Machine-learning estimates, not calculations

Immm RbO(011) on Pnma BaCu2Se2(001)
functional: ML-r²SCAN+rVV10
interface separation energy: 0.82 J/m^2

film of orthorhombic Zr3AlN (010) on cubic BaMoO3 (110)
functional: ML-r²SCAN+rVV10
interface separation energy: 2.8 J/m^2

BaO (001) covered by Hf (0001)
functional: ML-r²SCAN+rVV10
remark: this method failed a lab check: a work of adhesion's change between two substrates
work of interfacial separation per unit area: 1.46 J/m^2

film of AlB2-type YSi2 (11-20) on monoclinic Ni3Sn4 (100)
functional: ML-r²SCAN+rVV10
interface separation energy: 2.56 J/m^2

film of cubic YIr2 (100) on bcc Mo (110)
functional: ML-r²SCAN+rVV10
interface separation energy: 4.51 J/m^2

film of tetragonal Mo5Ge3 (110) on bcc Li (110)
functional: ML-r²SCAN+rVV10
interface separation energy: 2.26 J/m^2

film of orthorhombic PbBr2 (101) on orthorhombic P (010)
functional: ML-r²SCAN+rVV10
interface separation energy: 0.23 J/m^2

film of rhombohedral UO2F2 (0001) on trigonal BaMg2Sb2 (0001)
functional: ML-r²SCAN+rVV10
interface separation energy: 0.7 J/m^2